Rough figures, taken from calculations and perturbed at random

approximate hybrid DFT (HSE06) run on monoclinic hafnium dioxide [P2₁/c, monoclinic], Ti(Hf)–Liᵢ center finished: acceptor level (0/−1) above E_v = 5.2 eV